These notes report only estimates from a machine-learned model of what the named methods would give, not calculations or measurements. Some random noise has been added.

Our ML-predicted HSE06 estimate of the pairing energy (positive means attraction) for neutral defects for a nearest-neighbor V_N–Ta_i pair in β-trisilicon tetranitride is about 3.4 eV.
Result for the Ni (001)/Mg-ended KMgF<sub>3</sub> (001) (cubic perovskite type) interface after the addition of 0.38 ML of B (remark: this method failed a lab check: a work of adhesion's change between two substrates), ML-predicted r2SCAN+rVV10 level, relaxed film-substrate work of separation: about 0.7 J/m2.
We consider substitutional As at the interface that Si (001) forms with PtSn<sub>2</sub> (remark: an idealized interface), for which the ML-predicted r2SCAN dopant segregation energy (best interface site relative to the semiconductor interior, negative if the interface is preferred) is -0.7 eV.
Estimated cluster binding energy (isolated neutral vacancy and dopants minus the neutral cluster) for a vacancy whose nearest neighbours include two Ga and two Zn in germanium (ML-predicted HSE06): 2.7 eV.
For reference, the ML-predicted r2SCAN segregation energy per dopant atom for an interface between AuZn and Ge (001) containing Mg substituting for Ge (remark: an idealized interface) is -1.94 eV.
Result for Mn on the Ge site next to N on the Si site in zinc-blende SiGe (F-43m, #216, ordered mixed crystal), ML-predicted HSE06 level, E_b (energy cost of separating the pair) for neutral defects: 2.1 eV.
For the pair binding energy (neutral pair from neutral constituents, > 0 is attractive) of substitutional niobium on the silicon site complexed with substitutional hydrogen on the germanium site in zinc-blende Si0.5Ge0.5 (No. 216, ordered alloy), ML-predicted HSE06 yields 2.7 eV.
Our ML-predicted r2SCAN+rVV10 estimate of the relaxed work of separation (impurity left on the energetically preferred surface) for a layer of Cr (110) on a substrate of TaC (110) (rock salt type) with 0.14 ML of O sandwiched between them (remark: this method has passed no lab check, and failed one on pairs that react) is 3.8 J/m2.
Modelling an interstitial Pd atom at the interface between Ta<sub>2</sub>B (relaxed from COD 1511330) and Si (001) (remark: an idealized interface) with ML-predicted r2SCAN, one finds that the segregation energy (energy change on moving the dopant from inside the semiconductor to its most stable interface site) is -1.65 eV.
The ML-predicted r2SCAN+rVV10 prediction for the interfacial work of separation (both surfaces relaxed, impurity retained by the one that binds it more strongly) of Au (111)/CoSi (110) (FeSi type) with 8.6e14 atoms/cm² of H between film and substrate (remark: this method has passed no lab check, and failed one on pairs that react) is 1.7 J/m2.
The ML-predicted r2SCAN functional places the segregation energy (best interface site versus semiconductor bulk, negative values favour pile-up) for the C_i defect placed at the a-PrYO<sub>3</sub>-on-Ge (001) interface (remark: an idealized interface; a learned potential made the glass) at about -1.39 eV.
Here the dopant segregation energy (best interface site relative to the semiconductor interior, negative if the interface is preferred) for Mn at an interstitial site at the interface of Ge (110) with an overlayer of In (remark: an idealized interface) is given by ML-predicted r2SCAN as -1.94 eV.
Note on an interstitial Hf atom trapped by a vacant site bordered by two Zn in substitutional positions in diamond cubic silicon: incremental binding energy (separate cluster and interstitial minus the combined complex, all neutral) with ML-predicted HSE06 is 2.87 eV.
For the Zn_i defect at the boundary between Si (111) and a film of Mo<sub>3</sub>Ge (A15) (remark: an idealized interface), the interface segregation energy at the ML-predicted r2SCAN level of theory is -1.97 eV.
